Estimates for ideal, clean interfaces

{"formula": "P-421c Pd4S(100) grown on I41/amd Sn(100)", "xc": "surrogate r2SCAN+rVV10", "separation work [J m-2]": 2.76}
{"formula": "Cu3Au(111) in contact with rock salt-structured NaF(001)", "xc": "surrogate r2SCAN+rVV10", "remark": "this method failed a lab check: a work of adhesion's change between two substrates", "ideal work of separation (W_sep) [J m-2]": 0.4}
{"formula": "P-3m1 Ta2C(10-10) grown on I4/mcm TiSb2(110)", "xc": "surrogate r2SCAN+rVV10", "separation work [J m-2]": 3.43}
{"formula": "Pm-3m K3OI(100) grown on Pm-3m RbAu(110)", "xc": "surrogate r2SCAN+rVV10", "separation work [J m-2]": 0.44}
{"formula": "Im-3m Li(100) on P4/nmm ThOS(001)", "xc": "surrogate r2SCAN+rVV10", "remark": "this method failed a lab check: work of separation", "separation work [J m-2]": 1.01}
{"formula": "Im-3m Nb(110) grown on Pa-3 RuTe2(110)", "xc": "surrogate r2SCAN+rVV10", "remark": "this method failed a lab check: work of separation", "separation work [J m-2]": 3.05}
{"formula": "Fd-3m HfW2(100) grown on Fm-3m Al(100)", "xc": "surrogate r2SCAN+rVV10", "separation work [J m-2]": 4.54}
{"formula": "Cmcm ScSi(010) grown on P2/c InTaO4(010)", "xc": "surrogate r2SCAN+rVV10", "remark": "this method failed a lab check: work of separation", "separation work [J m-2]": 2.17}
{"formula": "P63/mmc BaAgSb(10-12) grown on P42/mnm ZnF2(100)", "xc": "surrogate r2SCAN+rVV10", "separation work [J m-2]": 0.93}
{"formula": "P63mc AlN(11-20) on R-3 ZnPtF6(01-12)", "xc": "surrogate r2SCAN+rVV10", "separation work [J m-2]": 1.71}
{"formula": "I4/mmm MoSi2(001) grown on Fm-3m NaI(100)", "xc": "surrogate r2SCAN+rVV10", "remark": "this method failed a lab check: work of separation", "separation work [J m-2]": 0.44}
{"formula": "P4/mbm Hf3Ge2(111) grown on P6/mmm MgB2(10-10)", "xc": "surrogate r2SCAN+rVV10", "separation work [J m-2]": 4.45}
{"formula": "I-42d AgGaS2(101) grown on Pa-3 PtAs2(100)", "xc": "surrogate r2SCAN+rVV10", "separation work [J m-2]": 0.91}
{"formula": "P6/mmm ScB2(11-20) grown on Im-3m W(111)", "xc": "surrogate r2SCAN+rVV10", "separation work [J m-2]": 4.27}
{"formula": "Fm-3m ZrC(100) grown on I4/mmm In(001)", "xc": "surrogate r2SCAN+rVV10", "separation work [J m-2]": 1.64}
{"formula": "Fm-3m TbAs(100) on Pm-3m HfIr3(111)", "xc": "surrogate r2SCAN+rVV10", "separation work [J m-2]": 2.79}